{"formula": "RuNaO4", "sg": "I4_1/a, No. 88", "xc": "ML-HSE", "predicted band gap [eV]": 1.45}
{"formula": "AlInGeS", "sg": "Amm2", "case": "N on S's site", "xc": "ML-HSE", "remark": "further charges may be stable", "transition level above valence band (0/-1) [eV]": 0.01}